Surrogate-model predictions for known or invented materials.

Ca5Pt2Au (I4/mcm), neutral Au vacancy, Au-rich by ML-r²SCAN → formation energy 2.23 eV